Estimated by a model fitted to DFT

Calculations on the tetragonal TiAl$_{3}$ (101)/cubic Co$_{2}$MnSi (111) interface with ML-r2SCAN+rVV10 yield a work per unit area to separate the interface into two free surfaces of 4.6 J/m^2.
Calculations on the cubic ScAuSn (100)/tetragonal Na$_{2}$HgO$_{2}$ (001) interface with ML-r2SCAN+rVV10 yield a work per unit area to separate the interface into two free surfaces of 1.5 J/m^2.
Calculations on the interface between Pt$_{3}$Sn (111) and HfGeO$_{4}$ (001) with ML-r2SCAN+rVV10 (remark: this method failed a lab check: a work of adhesion's change between two substrates) yield a reversible work per unit area to separate the interface into two free surfaces of 0.8 J/m^2.
With ML-r2SCAN+rVV10, we obtain for the rhombohedral Ni$_{3}$Se$_{2}$ (10$\bar{1}$1)/rhombohedral Y$_{2}$C (0001) interface a work per unit area to separate the interface into two free surfaces of 2.7 J/m^2.
Calculations on the orthorhombic CaAg (010)/trigonal CaZn$_{2}$As$_{2}$ (0001) interface with ML-r2SCAN+rVV10 (remark: this method failed a lab check: work of separation) yield a work per unit area to separate the interface into two free surfaces of 1.2 J/m^2.
With ML-r2SCAN+rVV10, we obtain for the interface between Co (0001) and ThO$_{2}$ (110) (remark: this method failed a lab check: a work of adhesion's change between two substrates) a reversible work per unit area to separate the interface into two free surfaces of 1.1 J/m^2.
With ML-r2SCAN+rVV10, we obtain for the tetragonal CdSnAs$_{2}$ (100)/cubic CaSe (100) interface a work per unit area to separate the interface into two free surfaces of 0.3 J/m^2.
With ML-r2SCAN+rVV10, we obtain for Fm-3m Th(111) on Pm-3m RuAl(100) a work per unit area to separate the interface into two free surfaces of 5.4 J/m^2.
With ML-r2SCAN+rVV10, we obtain for the tetragonal MoSi$_{2}$ (101)/hexagonal MgB$_{2}$ (10$\bar{1}$0) interface a work per unit area to separate the interface into two free surfaces of 3.4 J/m^2.
With ML-r2SCAN+rVV10, we obtain for the full-Heusler Co$_{2}$MnSn (110)/cubic YSe (100) interface a work per unit area to separate the interface into two free surfaces of 1.9 J/m^2.
With ML-r2SCAN+rVV10, we obtain for Fm-3m Ni(100) on R3m InSe(0001) (remark: this method failed a lab check: work of separation) a work per unit area to separate the interface into two free surfaces of 1.2 J/m^2.
With ML-r2SCAN+rVV10, we obtain for the interface between CuPd (110) and Pd$_{2}$Si (11$\bar{2}$1) (remark: this method has passed no lab check, and failed one on pairs that react) a reversible work per unit area to separate the interface into two free surfaces of 3.2 J/m^2.
With ML-r2SCAN+rVV10, we obtain for the FeB-type ZrGe (010)/tetragonal AgYTe$_{2}$ (001) interface (remark: this method failed a lab check: work of separation) a work per unit area to separate the interface into two free surfaces of 0.9 J/m^2.
With ML-r2SCAN+rVV10, we obtain for the Mn5Si3-type Ti$_{5}$Si$_{3}$ (10$\bar{1}$0)/cubic HfRu (110) interface a work per unit area to separate the interface into two free surfaces of 4 J/m^2.
With ML-r2SCAN+rVV10, we obtain for the cubic PtAl (100)/face-centered cubic Pt (110) interface a work per unit area to separate the interface into two free surfaces of 3.8 J/m^2.
With ML-r2SCAN+rVV10, we obtain for R-3m CuGaO2(01-12) on I41/a CaWO4(001) a work per unit area to separate the interface into two free surfaces of 0.7 J/m^2.
Calculations on the orthorhombic TiGe$_{2}$ (111)/face-centered cubic Pt (111) interface with ML-r2SCAN+rVV10 yield a work per unit area to separate the interface into two free surfaces of 3.4 J/m^2.
Calculations on P63/mmc Tm(0001) on P4/nmm ThOSe(001) with ML-r2SCAN+rVV10 (remark: this method failed a lab check: work of separation) yield a work per unit area to separate the interface into two free surfaces of 1.8 J/m^2.
With ML-r2SCAN+rVV10, we obtain for the tetragonal Ta$_{3}$B$_{2}$ (110)/cubic LaNi$_{2}$ (111) interface a work per unit area to separate the interface into two free surfaces of 3.5 J/m^2.
With ML-r2SCAN+rVV10, we obtain for the hexagonal NdGa$_{2}$ (10$\bar{1}$2)/tetragonal NaMgAs (001) interface (remark: this method failed a lab check: work of separation) a work per unit area to separate the interface into two free surfaces of 1 J/m^2.
Calculations on the interface between Ba (110) and ZrN (001) with ML-r2SCAN+rVV10 (remark: this method has passed no lab check, and failed one on pairs that react) yield a reversible work per unit area to separate the interface into two free surfaces of 1 J/m^2.
With ML-r2SCAN+rVV10, we obtain for the interface between Sb (0001) and HfN (001) (remark: this method has passed no lab check, and failed one on pairs that react) a reversible work per unit area to separate the interface into two free surfaces of 1.2 J/m^2.
With ML-r2SCAN+rVV10, we obtain for Fm-3m Ag(100) on Pnnm RuSb2(101) (remark: this method failed a lab check: work of separation) a work per unit area to separate the interface into two free surfaces of 1.9 J/m^2.
Calculations on I-4 ZnGa2Se4(100) on I-42d ZnGeP2(100) with ML-r2SCAN+rVV10 yield a work per unit area to separate the interface into two free surfaces of 1.5 J/m^2.